Rough figures, taken from calculations and perturbed at random

approximate HSE06 gives a gold–vacancy defect pair (Au<sub>Si</sub>–v<sub>Si</sub>) in diamond cubic Si in Fd-3m a binding energy (Fermi level in the middle of the gap, energy cost of separating the pair) of 3.95 eV.

approximate HSE06 predicts that an yttrium–zinc defect pair (Y<sub>Al</sub>–Zn<sub>Al</sub>) in corundum (Al<sub>2</sub>O<sub>3</sub>) has a binding energy (neutral pair from neutral constituents, energy cost of separating the pair) of 0.29 eV.

approximate HSE06 gives S on C's site next to vanadium (V, which isn't a vacancy) on Si's site in 4H-SiC in P63mc a binding energy (Fermi level at the conduction band minimum, energy cost of separating the pair) of 1.19 eV.